WRh$_{2}$Mn (No. 83)
functional: ML-r²SCAN
bulk modulus B$_{0}$: 233 GPa